Calculated results with some random noise added

* HfO2 [No. 29], complex formed by a Si substitutional on Hf and a Ta substitutional on Hf: approximate DFT-HSE06 transition level above valence band (+1/-1) 4.56 eV